# Predictions of a model fitted to DFT for materials that may not exist

Compound	Space group	System	Functional	Remark	Result
Ca₂FeGaO₅	Pnnm, #58	-	ML-DFT-HSE06	-	high-frequency dielectric constant ε_∞ 3.84
Sc4InSnN	Cmcm	-	ML-DFT-r2SCAN	-	estimated VBM–CBM gap 0.00 eV
In₂₃Tm₆	Fm3̄m, #225	-	ML-DFT-r2SCAN	-	plasma energy 3.59 eV
Pr3AlO6	Cmc21	N on O's site	ML-DFT-HSE06	further charges may be stable; 4f levels left out	donor level (1+/0) above E_v 1.68 eV